Surrogate-model predictions

[estimated HSE06] wurtzite GaN, hafnium substituting for gallium paired with a nitrogen interstitial (remark: shallow levels aren't counted): +2/+1 charge-state transition energy above the VBM = 0.93 eV
[surrogate HSE06] monoclinic ZrO2 (space group P21/c), As_O-Sr_Zr complex (remark: shallow levels aren't counted): (-1/-3) level measured from the valence band maximum = 3.08 eV
[ML-estimated HSE06] rhombohedral perovskite LaAlO3, Ga on O's site next to W on La's site (remark: shallow levels aren't counted): location of ε(+2/+1) above the valence band edge = 2.89 eV
[ML-estimated HSE06] bixbyite Y2O3, complex of Zr on the Y sublattice and the Te_O substitutional defect at nearest-neighbour separation (remark: shallow levels aren't counted): -1/-2 level, VBM-referenced = 5.65 eV
[estimated HSE06] wurtzite ZnO (space group P63mc), Sb on the Zn site next to an Y_Zn substitution (remark: shallow levels aren't counted): E(+2/+1) − E_VBM = 2.36 eV
[estimated HSE06] polar orthorhombic HfO2, H at an interstitial site with Te substituting for O as its nearest neighbour (remark: shallow levels aren't counted): ε(+1/-1) above the valence band maximum = 3.94 eV
[estimated HSE06] zinc-blende GaP (space group F-43m), zirconium on the gallium site beside molybdenum replacing a gallium atom (remark: shallow levels aren't counted): +2/+1 level, VBM-referenced = 0.81 eV
[estimated HSE06] α-Al2O3, nearest-neighbor pair of interstitial O and C at an O site (remark: shallow levels aren't counted): ε(+1/0) − E_V = 3.27 eV
[ML-estimated HSE06] quartz-type GeO2, Ge substituting for O beside a Br atom occupying an O site (remark: shallow levels aren't counted): position of the +3/+2 level above the VBM = 1.75 eV
[estimated HSE06] rutile TiO2, P-on-Ti substitution immediately neighbouring one Cu atom in an interstitial position (remark: shallow levels aren't counted): E(+3/+2) − E_VBM = 1.64 eV
[surrogate HSE06] wurtzite AlN (space group P63mc), first-neighbour pair formed by Mg at a site normally held by Al and Nb substituting for Al (remark: shallow levels aren't counted): ε(+1/0) referenced to the valence band edge = 3.49 eV
[ML-HSE06] β-Ga2O3, substitutional Lu on the Ga site paired with N on the O sublattice at nearest-neighbour distance (remark: shallow levels aren't counted): ε(+4/+2) − E_V = 0.76 eV
[ML-estimated HSE06] crystalline InGaZnO4, with Ga and Zn ordered in rows, Ba on Ga's site next to Sc on In's site (remark: shallow levels aren't counted): transition level above valence band (0/-1) = 1.18 eV
[ML-predicted HSE06] fluorite CaF2, Zn at a Ca site paired with a Li interstitial (remark: shallow levels aren't counted): transition level for +1/-1 relative to the VBM = 7.46 eV
[estimated HSE06] periclase (MgO), Mn_Mg substitution next to Sc on the Mg site (remark: shallow levels aren't counted): (+1/0) level measured from the valence band maximum = 5.18 eV
[ML-predicted HSE06] Si2N2O (space group Cmc21), interstitial Cl atom and a single Al atom replacing Si on neighbouring sites (remark: shallow levels aren't counted): +1/0 thermodynamic level (from VBM) = 0.16 eV
[ML-HSE06] beta-Si3N4, Ga at a Si site paired with Ge substituting for Si (remark: shallow levels aren't counted): transition level above valence band (0/-1) = 0.56 eV
[surrogate HSE06] BN (space group F-43m), complex of a Mn_B substitution and a Li_i interstitial (remark: shallow levels aren't counted): ε(0/-1) above the valence band maximum = 5.38 eV
[estimated DFT-HSE06] 2H-tungsten(IV) sulfide (space group P63/mmc), complex of an interstitial vanadium atom and an O dopant on a S site (remark: shallow levels aren't counted): (+2/+1) double donor level above the valence band = 0.7 eV
[ML-estimated HSE06] diamond cubic Si, Co_Si-Pd_Si complex (remark: shallow levels aren't counted): transition level for 0/-1 relative to the VBM = 0.76 eV
[estimated HSE06] wurtzite BeO, nearest-neighbour pair of O on the Be sublattice and the Cu_i defect (remark: shallow levels aren't counted): position of the +3/+2 level above the VBM = 0.81 eV
[surrogate HSE06] tetragonal SrTiO3 (space group I4/mcm), extra C atom between lattice sites as a nearest neighbour of a single Mg atom replacing Sr (remark: shallow levels aren't counted): ε(+2/+1) − E_V = 2.51 eV
[ML-HSE06] zinc-blende GaAs, Ag on Ga's site next to Al on Ga's site (remark: shallow levels aren't counted): thermodynamic 0/-1 level above the valence band = 0.21 eV
[surrogate HSE06] hexagonal La2O3 (space group P-3m1), complex of an O vacancy and a Fe atom at an interstitial site (remark: shallow levels aren't counted): transition level above valence band (+2/+1) = 3.91 eV
[ML-HSE06] 4H-SiC, Cr on Si's site next to P on Si's site (remark: shallow levels aren't counted): location of ε(+1/0) above the valence band edge = 1.8 eV
[surrogate HSE06] α-quartz SiO2, Mg substituting for Si paired with a Fe interstitial (remark: shallow levels aren't counted): ε(+2/+1) − E_V = 0.57 eV
[ML-HSE06] bixbyite In2O3, single Zn atom replacing In next to one K atom in place of a host In atom (remark: shallow levels aren't counted): -1/-2 level relative to the VBM = 1.55 eV
[ML-estimated HSE06] HfSiO4 (space group I41/amd), W_Si-Si_i pair (remark: shallow levels aren't counted): ε(-2/-3) referenced to the valence band edge = 6.74 eV
[ML-HSE06] HfZrO4 (space group Pc), Si at a site normally held by O in the first coordination shell of Fe on the Zr sublattice, an ordered alloy (remark: shallow levels aren't counted): thermodynamic +1/0 level above the valence band = 3.19 eV
[surrogate HSE06] SiGe, ordered as zinc blende (the real alloy is random), Ag_Si-Co_i pair (remark: shallow levels aren't counted): ε(0/-1) above the valence band maximum = 0.57 eV
[estimated HSE06] diamond, complex of Bi substituting for C and a Te_C substitution (remark: shallow levels aren't counted): location of ε(+1/0) above the valence band edge = 3.61 eV